Surrogate-model predictions

When the 1NN complex of Al substituting for Si with Ba occupying one C site in 4H-SiC is calculated with ML-estimated HSE06, the pair binding energy at total charge -2 is -0.11 eV.
When the nearest-neighbour configuration of Se on the O sublattice and one Y atom in place of a host Ge atom in quartz-type GeO2 is calculated with ML-HSE06, the E_B (neutral) is 1.48 eV.
We ran estimated HSE06 on the Zn-on-Ga substitution paired with the W_Ga substitutional defect at nearest-neighbour distance in β-Ga2O3 and found that its stabilization energy of the pair in W_Ga(+3) + Zn_Ga(-1) → W_Ga–Zn_Ga(+2) is 1.35 eV.
When Cd on Sr's site next to Na on Sr's site in tetragonal SrTiO3 in I4/mcm is calculated with ML-predicted HSE06, the charge-conserving binding energy for Cd_Sr(0) + Na_Sr(-1) + h⁺ → Cd_Sr–Na_Sr(0) is 0.04 eV.